Compound & Symmetry & System & Theory & Filled surface states above valence top [eV] \\
\hline
Cs3CdCl5 & I4/mcm & (112) surface & ML-r2SCAN+rVV10 & 0.209 \\
orthorhombic BaLaAgS3(001) surface & Cmcm & - & ML-r2SCAN+rVV10 & 0.287 \\
BaHf(PO4)2 & C2/m & (101) surface & ML-DFT (r2SCAN) & 0.67 \\
monoclinic CuScSnSe3(010) surface & P21/m & - & ML-r2SCAN+rVV10 & 0.167 \\